Estimates, from a fitted model

For each compound: ML-estimated band gap [eV]; ML-estimated volume per atom [Å³ per atom]; ML-estimated formation enthalpy [eV/atom]; ML-estimated ε_∞; ML-estimated static dielectric constant ε_s
Al$_{0.86}$Mn$_{0.14}$N | 4.91, 10.87, -1.50, 4.32, 10.1
Na$_2$HgGeS$_4$ | 2.62, 24.0, -0.80, 4.67, 11.7
CoBr$_3$Cl$_3$ | 2.14, 29.5, -0.51, 4.47, 4.55
ordered Cd$_{0.25}$Hg$_{0.75}$Te | 0.13, 33.7, -0.23, 11.8, 18.0
SrCrO$_2$ | 1.63, 13.62, -2.59, 4.75, 13.2
Au$_4$Ca$_3$La$_9$Nb$_3$O$_{30}$ | 2.53, 14.21, -2.93, 4.82, 21.7
NiO$_{0.91}$F$_{0.09}$ | 3.81, 9.41, -1.31, 4.85, 11.1
K$_3$Sb$_2$Br$_9$ | 2.48, 35.9, -1.23, 4.19, 14.4
AsScSe$_4$ (P$\bar{1}$) | 1.28, 25.4, -0.79, 7.9, 13.2
Cs$_{0.94}$Ag$_{0.06}$Se | 1.69, 41.8, -1.14, 3.83, 7.2
Ba$_{0.6}$Ni$_{1.4}$C$_3$O$_8$ | 4.25, 10.79, -1.71, 3.03, 7.0
Cs$_3$Sb$_2$Br$_{6.5}$Cl$_{2.5}$ | 2.58, 36.7, -1.39, 4.18, 13.1
Cd$_{0.03}$Zn$_{0.97}$S | 3.57, 20.0, -1.04, 5.1, 8.3
Na2TeW0.34S1.66O9 | 3.94, 13.58, -1.72, 2.96, 10.2
K2PdI6 (P4/mnc) | 1.15, 37.8, -0.83, 6.0, 9.0
ScN$_{1.6}$ClO$_{0.4}$ | 3.62, 18.19, -1.62, 3.62, 7.6